Neural-network predictions for materials that may not exist (not simulated directly):

With ML-HSE, we obtain for N at the Se position (N$_{Se}$) in orthorhombic Na$_{2}$PtSe$_{2}$ [Cmc2$_{1}$, #36] (remark: further charges may be stable) a transition level below conduction band (0/-1) of 0.33 eV. Calculations on Cr on In's site in InAlAs2 [I-42d] with ML-HSE (remark: further charges may be stable) yield a transition level below conduction band (0/-1) of 0.78 eV. Calculations on Ti at the Al position (Ti$_{Al}$) in orthorhombic BaAl$_{4}$O$_{7}$ [Pmn2$_{1}$, #31] with ML-HSE (remark: further charges may be stable) yield a transition level below conduction band (0/-1) of 0.10 eV. Calculations on Ni at the Se position (Ni$_{Se}$) in rhombohedral Sb$_{2}$TeSe$_{2}$ [R3m, #160] with ML-r2SCAN+rVV10 with HSE06 band edges (remark: further charges may be stable) yield a transition level below conduction band (0/-1) of 0.47 eV. With ML-HSE, we obtain for C at the As position (C$_{As}$) in rhombohedral CdAlAsSe [R3m, #160] (remark: further charges may be stable) a transition level below conduction band (0/-1) of 2.00 eV. With ML-HSE, we obtain for N on Bi's site in SrBiO2Br [Cmcm] (remark: further charges may be stable) a transition level below conduction band (0/-1) of 1.76 eV. With ML-HSE, we obtain for C on As's site in AsSbO4 [Pna21] (remark: further charges may be stable) a transition level below conduction band (0/-1) of 3.09 eV. Calculations on N at the Se position (N$_{Se}$) in orthorhombic YAgSe$_{2}$ [P2$_{1}$2$_{1}$2$_{1}$, #19] with ML-HSE (remark: further charges may be stable) yield a transition level below conduction band (0/-1) of 2.02 eV. Calculations on the Cu vacancy (V$_{Cu}$) in tetragonal CuAlSnSe$_{4}$ [I-4, #82] with ML-r2SCAN+rVV10 with HSE06 band edges (remark: further charges may be stable) yield a transition level below conduction band (0/-1) of 1.57 eV. Calculations on Cl at the O position (Cl$_{O}$) in rhombohedral CaMg(CO$_{3}$)$_{2}$ (calcium magnesium carbonate) [R-3, #148] with ML-HSE (remark: further charges may be stable) yield a transition level below conduction band (0/-1) of 2.62 eV. Calculations on interstitial Ta (Ta$_{i}$) in M-neodymium tantalate with ML-r2SCAN with HSE06 band edges (remark: further charges may be stable; 4f levels left out) yield a transition level below conduction band (0/-1) of 1.01 eV. Calculations on Ti at the Al position (Ti$_{Al}$) in orthorhombic Ba$_{3}$AlF$_{9}$ [Pnma, #62] with ML-r2SCAN with HSE06 band edges (remark: further charges may be stable) yield a transition level below conduction band (0/-1) of 2.04 eV. Calculations on N at the S position (N$_{S}$) in trigonal ZrS$_{2}$ (zirconium disulfide) [P-3m1, #164] with ML-r2SCAN+rVV10 with HSE06 band edges (remark: further charges may be stable) yield a transition level below conduction band (0/-1) of 1.62 eV. Calculations on As at the S position (As$_{S}$) in triclinic Al$_{4}$BiPtS$_{7}$ [P1, #1] with ML-r2SCAN with HSE06 band edges (remark: further charges may be stable) yield a transition level below conduction band (0/-1) of 1.09 eV. Calculations on a H interstitial defect (H$_{i}$) in rhombohedral IrF$_{3}$ (iridium trifluoride) [R-3c, #167] with ML-r2SCAN with HSE06 band edges (remark: further charges may be stable) yield a transition level below conduction band (0/-1) of 1.22 eV. With ML-HSE, we obtain for N on Te's site in Sr2NiTeO6 [I4/m] (remark: further charges may be stable) a transition level below conduction band (0/-1) of 2.28 eV.